- Ba2MgBiSb (Cmc2_1, orthorhombic), aluminum on the magnesium site (AlMg), growth conditions giving the lowest defect formation energy: ML-r2SCAN+rVV10 with HSE06 band edges (remark: further charges may be stable) formation energy at the VBM for charge state 0 0.9 eV
- Mg3ZrPt4 (P4/mmm, tetragonal): ML-r2SCAN elastic constant C12 100 GPa
- LaNi3Pd2 (Immm, orthorhombic): ML-r2SCAN lowest Drude plasma frequency 3.1 eV
- Pd2OsO6 (C2/c): ML-r2SCAN+U abs(P(E_F)) 1 %
- C2H7K2NO13As2 (P-1, triclinic): ML-r2SCAN+U+rVV10 predicted E_g^dir 3.8 eV
- ordered PbZr0.75Ti0.25O3 (I4mm, tetragonal), tin interstitial (Sn_{i}): ML-r2SCAN, against HSE06's band edges energy separation between the deepest defect level and the nearest band edge 0.8 eV
- CsKMoSe4 (P2_1/m, monoclinic): ML-r2SCAN+rVV10 shifted to the HSE06 gap birefringence in the long-wavelength limit 0.08
- In2Ir3ZnSn4 (P-4m2, tetragonal): ML-r2SCAN DOS at the Fermi level (SOC included) 0.45 per eV per atom
- Mg3Hf2MnPt6 (I4/mmm): ML-r2SCAN Young's modulus of elasticity 163 GPa
- AuZrZn2Ga2 (P-3m1): ML-r2SCAN reflectivity at 550 nm 52 %
- C12H15BrFN (P2_1, monoclinic): ML-r2SCAN+rVV10 density ρ 1.6 g/cc
- BiTa2S7 (P2_1/m, monoclinic): ML-r2SCAN+rVV10 solar absorptivity of the opaque material 66 %
- Rh4IrGa5 (P4/mmm, tetragonal): ML-r2SCAN lowest bare plasma energy over all polarisations 4.4 eV
- RhMg14VO16 (Pmmm, orthorhombic): ML-r2SCAN+U magnetisation μ_0M 0.01 T
- LaPuO5 (C2/c): ML-r2SCAN hole mass parallel to the c-axis 2.0 mₑ
- Cs2K4Fe2O5 (C2/m, monoclinic): ML-r2SCAN+U vibrational free energy at 100 K 32 meV per atom
- Sr2RhCuAl4 (Amm2, orthorhombic): ML-r2SCAN L* value 73
- Hf4H8Ti2NpO3 (C2/c): ML-r2SCAN+rVV10 net magnetic moment μ 0.00 μB/atom
- YTc2Si2 (I4/mmm, tetragonal): ML-r2SCAN+rVV10 E_coh per atom 6.2 eV/atom
- ordered BaHf0.5Ti0.5P2 (P2/m, monoclinic): ML-r2SCAN atomization energy per atom with SOC 4.8 eV/atom
- CaAg2Ga5 (Immm, orthorhombic): ML-r2SCAN Im ε_inter at ħω = 0.5 eV 66
- Pmc21 InGaN2(010) [wurtzite (10-10)] on P-3m1 CaMg2As2(0001): ML-r2SCAN+rVV10 with HSE06 band edges conduction-band edge of InGaN2 above that of CaMg2As2 -1.2 eV
- SrFe3(VO4)3 (Imma): ML-r2SCAN+U shifted to the HSE06 gap refractive index n (λ = 589 nm) 2.5
- C34H32In4O8Zn2 (P-1, triclinic): ML-r2SCAN+rVV10 shifted to the HSE06 gap direct optical absorption onset E_onset at 10 μm⁻¹ 4.7 eV